# Estimates from a network trained on simulations for real and hypothetical materials

We ran ML-r2SCAN on Sr2CaPuO6 (space group P21/c, #14) (at T = 300 K) and found that its lattice thermal conductivity is 2.73 W/(m K).

We ran ML-r2SCAN+rVV10 on La2Zr2O7(110) (Fd-3m) on top of Hf5Si3(10-11) (P63/mcm) and found that its shortest distance across is 1.99 Å.

We ran ML-r2SCAN+rVV10 on NbIr(100) (P4/mmm) on top of SrS2(100) (I4/mcm) and found that its shortest distance across is 2.35 Å.

We ran ML-r2SCAN on Ag5TeF4 (space group I4/m) and found that its states at Fermi level is 0.377 per eV per atom.